| crystal | space group | system | method | remark | result |
|---|---|---|---|---|---|
| amorphous 96.1Al<sub>2</sub>O<sub>3</sub>·3.9HfO<sub>2</sub> | - | - | ML-r²SCAN+rVV10 | a learned potential made the glass | energy of formation from the elements -3.24 eV/atom |
| PtInF6 | C2/m | at 300 K | ML-r²SCAN+rVV10 | - | phonon thermal conductivity of the isotopically pure crystal 4.1 W/m·K |